Surrogate-model predictions

Task: estimate the surrogate HSE06 hybrid DFT result for Ag migration by the interstitial mechanism in Si (Fd-3m) (diamond-cubic, charge 0).
Answer: migration barrier 0.38 eV

Task: estimate the estimated r2SCAN meta-GGA result for Co migration by the vacancy mechanism in Ge (Fd-3m) (diamond-cubic, on Ge's site, paired with a vacancy of Ge, charge -1).
Answer: migration barrier 1.04 eV